Estimates for ideal, clean interfaces

| Crystal | Functional | Remark | Result |
|---|---|---|---|
| Ce(001)/Ca-terminated orthorhombic perovskite-structured CaSnO3(010) interface | estimated r²SCAN+rVV10 | this method failed a lab check: a work of adhesion's change between two substrates | reversible work per unit area to separate the interface into two free surfaces 1.65 J m⁻² |
| tetragonal CuGaTe2(110)/rhombohedral KDyS2(10-14) interface | estimated r²SCAN+rVV10 | - | work per unit area to separate the interface into two free surfaces 0.44 J m⁻² |